Calculated results with some random noise added

approximate HSE06 run on alpha-Al2O3 [R-3c], nearest-neighbor pair of nitrogen in place of one oxygen atom and magnesium at an aluminum site finished: binding energy (positive if they attract) (between neutral defects) = 1.52 eV
approximate HSE06 run on cubic BN, oxygen substituting for nitrogen paired with interstitial hydrogen finished: reaction energy gain for O_N(+1) + H_i(+1) → O_N–H_i(+2) = -0.46 eV
approximate HSE06 run on 4H-SiC, single Sc atom replacing Si in the first coordination shell of C at an interstitial site finished: binding energy when E_F lies at mid-gap = 1.22 eV
approximate HSE06 run on ZrSiO4 [I41/amd], single Y atom replacing Zr adjacent to one N atom in place of a host O atom finished: binding energy of the pair in charge state -1 = 0 eV
approximate HSE06 run on cuprite Cu2O, N on the O sublattice and substitutional Cl on the O site side by side (remark: Cl_O–N_O can rearrange into a lower defect) finished: reaction energy gain for Cl_O(+1) + N_O(-1) → Cl_O–N_O(0) = 1.72 eV
approximate HSE06 run on quartz (SiO2) [P3221], N in place of one O atom beside Ge at a Si site finished: neutral complex dissociation energy = 0.33 eV
approximate HSE06 run on MgO [Fm-3m], vacancy of Mg next to interstitial H finished: equilibrium binding energy at mid-gap = 2.51 eV
approximate HSE06 run on bromellite (BeO), missing Be atom next to a H interstitial finished: binding energy of the -3 complex = -1.19 eV